Machine-learning estimates, not calculations

We ran ML-r2SCAN on S migration by the interstitial mechanism in ZrSiO4 (I41/amd) (zircon-type, charge 0) and found that its migration barrier is 0.41 eV.
We ran estimated HSE06 on zirconium replacing lanthanum next to the potassium interstitial in hexagonal La₂O₃ (P-3m1) and found that its binding energy (positive if they attract) (Fermi level at the conduction band's bottom) is 0.24 eV.
When O on Hf's site next to Zr on Hf's site in monoclinic HfO2 (P21/c) is calculated with ML-HSE06 (remark: shallow levels aren't counted), the transition level above valence band (+2/+1) is 0.88 eV.
We ran ML-estimated HSE06 on interstitial Al next to interstitial Na in rhombohedral LaAlO3 (R-3c) and found that its binding energy (positive if they attract) (between neutral defects) is 0.21 eV.
We ran ML-predicted HSE06 on Ge on Y's site next to Zn on Y's site in cubic Y2O3 (Ia-3) and found that its binding energy (positive if they attract) (Ge_Y(+1) + Zn_Y(0) → Ge_Y–Zn_Y(+1)) is 0.7 eV.
We ran ML-predicted r2SCAN on interstitial potassium (Kᵢ) diffusion in rutile SnO₂ (singly positive) and found that its migration barrier is 0.35 eV.
When Ge on Zr's site next to Na on Zr's site in monoclinic ZrO2 (P21/c) is calculated with ML-predicted HSE06, the binding energy (positive if they attract) (Ge_Zr(-2) + Na_Zr(-3) → Ge_Zr–Na_Zr(-5)) is -0.71 eV.
We ran estimated HSE06 on substitutional palladium next to the oxygen interstitial in diamond cubic Si and found that its binding energy (positive if they attract) (Pd_Si(-1) + O_i(0) → Pd_Si–O_i(-1)) is 0.48 eV.